Crystal	Space group	Theory	High-frequency polarizability α<sub>∞</sub> [Å³ per formula unit]
CuAu2F8	P21/c	ML-HSE06	13.2